Output of a DFT surrogate for materials that may not exist:

a film of Ga(010) on fluorite-type SrF2(110) was studied in ML-r2SCAN+rVV10 with HSE06 band edges, where its Schottky barrier Φn equals 3.83 eV.
Within ML-r2SCAN+rVV10 with HSE06 band edges, a film of Ca(111) on wurtzite-type AlN(11−20) is found to have a Schottky barrier Φn of 2.39 eV.
Within ML-r2SCAN+rVV10 with HSE06 band edges, a film of CuPd(110) on berlinite-type AlPO4(10−12) is found to have a Schottky barrier Φn of 3.23 eV.
Within ML-r2SCAN+rVV10 with HSE06 band edges, V(110) on BaF2(110) (fluorite structure) is found to have a Schottky barrier Φn of 2.16 eV.
Rh(111) on MgO(110) (rock salt structure) was studied in ML-r2SCAN+rVV10 with HSE06 band edges, where its Schottky barrier Φn equals 3.37 eV.
Within ML-r2SCAN+rVV10 with HSE06 band edges, Os(0001) on CaWO4(112) (scheelite structure) is found to have a Schottky barrier Φn of 1.61 eV.
a film of Au(001) on rock salt-type SrO(001) was studied in ML-r2SCAN+rVV10 with HSE06 band edges, where its Schottky barrier Φn equals 3.03 eV.
Within ML-r2SCAN+rVV10 with HSE06 band edges, a film of Fe(110) on scheelite-type SrMoO4(001) is found to have a Schottky barrier Φn of 0.86 eV.
Cr(110) on BaO-ended BaTiO3(001) (cubic perovskite structure) was studied in ML-r2SCAN+rVV10 with HSE06 band edges, where its Schottky barrier Φn equals 0.37 eV.
Within ML-r2SCAN+rVV10 with HSE06 band edges, a film of Hf(0001) on β-NaFeO2-type LiGaO2(100) is found to have a Schottky barrier Φn of 0.78 eV.
Within ML-r2SCAN+rVV10 with HSE06 band edges, Be(0001) on WO3(−101) (monoclinic tungsten trioxide structure) is found to have a Schottky barrier Φn of -0.02 eV.
Y(0001) on TiO2-ended BaTiO3(001) (cubic perovskite structure) was studied in ML-r2SCAN+rVV10 with HSE06 band edges, where its Schottky barrier Φn equals -0.12 eV.
Within ML-r2SCAN+rVV10 with HSE06 band edges, Be(0001) on LiTaO3(11−20) (lithium niobate structure) is found to have a Schottky barrier Φn of 1.09 eV.
Within ML-r2SCAN+rVV10 with HSE06 band edges, Bi(0001) on LiAlO2(100) (γ-LiAlO2 structure) is found to have a Schottky barrier Φn of 2.78 eV.
Within ML-r2SCAN+rVV10 with HSE06 band edges, a film of Rh(001) on scheelite-type BaWO4(001) is found to have a Schottky barrier Φn of 2.35 eV.
Within ML-r2SCAN+rVV10 with HSE06 band edges, a film of Sn(100) on BN(110) (zinc blende type) is found to have a Schottky barrier Φn of 2.29 eV.